These calculated values have been blurred a little, so none is exact.

The predicted three-dimensional migration energy for carbon interstitial migration in germanium (Ge) (Fd$\bar{3}$m, no. 227, diamond-cubic, q = 0, unpaired electrons: 2), using approximate r²SCAN, is about 0.76 eV.
In the approximate r²SCAN description of diffusion of the In$_{\mathrm{Au}}$-Vac$_{\mathrm{Au}}$ complex in gold (Au) (Fm$\bar{3}$m, no. 225, fcc), the formation energy of a vacancy is about 0.5 eV.
Going by approximate r²SCAN, the metastable ε(-2/-3) − E$_{v}$ for the complex formed by a substitutional oxygen impurity at the nitrogen site and a substitutional carbon impurity at the boron site (ON–CB) in boron nitride (BN) (F$\bar{4}$3m, no. 216) (remark: C_B–O_N(-3) has rearranged away from the named sites; some electrons of C_B–O_N(-3) may be the host's own) should be about 4.88 eV.
Based on approximate r²SCAN+rVV10 with HSE06 band edges, the CBM of Sr$_{2}$In$_{2}$O$_{5}$ relative to RbMnF$_{3}$ for orthorhombic Sr$_{2}$In$_{2}$O$_{5}$(100) on top of cubic RbMnF$_{3}$(100) is estimated at -0.93 eV.
This section concerns the complex formed by an oxygen vacancy defect and an oxygen vacancy defect (VO–VO) in hexagonal germanium dioxide (remark: v_O–v_O(+4) may not be converged), whose metastable ε(+4/+3) − E$_{v}$ in approximate r²SCAN is 1.4 eV.
We consider the complex formed by a substitutional fluorine impurity at the oxygen site and a substitutional chlorine impurity at the oxygen site (FO–ClO) in alpha-alumina (R$\bar{3}$c, no. 167), for which the approximate PBE0 complex binding energy for Cl$_{\mathrm{O}}^{+1}$ + F$_{\mathrm{O}}^{-1}$ ⇌ (Cl$_{\mathrm{O}}$–F$_{\mathrm{O}}$)$^{0}$ (> 0 is attractive) is about 1.33 eV.
We report the approximate r²SCAN interface segregation energy E$_{seg}$ with respect to bulk Si for Tl replacing Ge or Si at the interface between Ge and the Si(001) substrate (1.69·10¹⁴ at./cm²) as -0.4 eV.
Estimated complex binding energy for E$_{F}$ at the CBM (> 0 is attractive) for La on Hf's site next to Nb on Hf's site in monoclinic HfO2 (P21/c) (approximate HSE): about -0.4 eV.
We consider Ru migration by the interstitial mechanism in ZnSe (F-43m, zinc-blende, charge +2) (remark: The program warned of excitonic_instability at the lowest form or on the highest hop, so an electronic state may not be the lowest; At the highest saddle the closed shell isn't the lowest electronic state; If the spin changes on the way, to 2 unpaired electrons, the barrier in r2SCAN in the smaller cell could be as low as 1.50 eV; If the spin changes on the way, to 4 unpaired electrons, the barrier in r2SCAN could be as low as 1.34 eV), for which the approximate r²SCAN three-dimensional migration energy is about 2.49 eV.
For Re-doped hcp-Co at 500 K, the grain boundary segregation free energy expected from approximate r²SCAN is -0.32 eV.
In the case of vacancy-mediated vanadium diffusion on the niobium sublattice in niobium (Nb) (Im$\bar{3}$m, no. 229, bcc), the formation energy of a vacancy from approximate r²SCAN is about 3.06 eV.
The p-type SBH that approximate r²SCAN+rVV10 with HSE06 band edges assigns to P3121 IrGe4(10-11) on F-43m GaN(110) (remark: this method failed a lab check: a barrier's change between two metals on one substrate) is 2.17 eV.
Density functional theory with approximate r²SCAN puts the upper-bound migration barrier for 3D percolation for tungsten interstitial migration in lanthanum oxide (La$_{2}$O$_{3}$) (P$\bar{3}$m1, no. 164, hexagonal, q = +6) at about 3.0 eV.
For the complex binding energy for Au$_{\mathrm{Si}}^{-1}$ + O$_{\mathrm{i}}^{0}$ ⇌ (Au$_{\mathrm{Si}}$–O$_{\mathrm{i}}$)$^{-1}$ (> 0 is attractive) for the complex formed by an interstitial oxygen atom and a substitutional gold impurity (O$_{\mathrm{i}}$–Au$_{\mathrm{Si}}$) in silicon-I, the approximate r²SCAN value is about 0.58 eV.
